Estimates, from a fitted model

At room temperature, Cl₂OPbPt (P4₂/m, tetragonal) has an ML-estimated unit-cell parameter c of 14.05 Å.
It is well established that the ML-estimated lattice constant c of Ba₁₇Cd₈Er₁₆Ir₄O₅₇ (I4/m, tetragonal) is 7.7 Å.